Properties predicted by machine learning for possibly hypothetical materials (not first-principles results).

At the ML-r2SCAN+rVV10 level, amorphous Hf53Al29Ti18 oxide (remark: a learned potential made the glass) shows a per-atom formation energy of -3.52 eV/atom. At the ML-r2SCAN+U+rVV10 level, Ag2FeCl4 (space group P-31m) shows an electron effective mass m* of 0.69 m_0. At the ML-HSE06 with spin–orbit coupling level, GaSb/In0.25Ga0.75As0.125P0.875 on GaAs(110) (remark: this method failed a lab check) shows a valence band lineup (GaSb measured from In0.25Ga0.75As0.125P0.875) of 1.50 eV. According to ML-r2SCAN+rVV10, BaGa2As2 (space group P21/c) has an E_f of -0.82 eV/atom. According to ML-HSE06 with spin–orbit coupling, the interface of AlAs with In0.25Al0.75As0.3125P0.6875, strained to GaAs (110) (remark: this method failed a lab check) has a conduction band lineup (In0.25Al0.75As0.3125P0.6875 measured from AlAs) of -0.04 eV. According to ML-r²SCAN, Sc4Pd2CuAl (space group P4/n) has a bulk elastic modulus of 104 GPa. According to ML-HSE, NaYLuAgS4 (space group P21) has an ε_inf of 5.49. According to ML-r²SCAN, a neutral V vacancy in V2InC (space group P63/mmc) (V-rich) has an E_f of 2.67 eV. At the ML-r2SCAN with HSE06 band edges level, the point defect O_F in AlF3 (space group Cmcm) (remark: further charges may be stable) shows an acceptor ionization energy (0/-1) of 5.24 eV. At the ML-r²SCAN level, Ag2Cr2O7 (space group P-1) shows an ε_inf of 5.62. According to ML-r2SCAN with HSE06 band edges, the YGa/F-terminated diamond(111) interface (remark: this method failed a lab check) has a Schottky barrier to the conduction band of 0.41 eV. At the ML-HSE06 with spin–orbit coupling level, In0.1875Ga0.8125As0.25Sb0.75/In0.125Ga0.875Sb on Al0.4375Ga0.5625Sb(001) (remark: this method failed a lab check) shows a conduction band lineup (In0.125Ga0.875Sb measured from In0.1875Ga0.8125As0.25Sb0.75) of 0.26 eV.